# Approximate values from a learned model for known or invented materials (not simulated directly)

Task: estimate the ML-r2SCAN result for SmNiIn2 (Cmcm).
Answer: electrical resistivity at 300 K 31 μΩ·cm